Q: What does ML-DFT (r2SCAN) give for Fe4 Mo2 Nb1 Ni1 [C2]?
A: The magnetization M is 0.938 μ_B/atom.

Q: What does ML-r²SCAN+rVV10 give for Ni1 Rb1 Sc1 Se3 [Cmcm]?
A: The magnetization M is 0.000 μ_B/atom.

Task: estimate the ML-DFT (r2SCAN) result for Cu2 Ti3 Zn1 [P2/m].
Answer: magnetization M 0.013 μ_B/atom

Task: estimate the ML-DFT (r2SCAN) result for Ba2 Na3 O5 Te2 V2 [I4/mmm].
Answer: magnetization M 0.098 μ_B/atom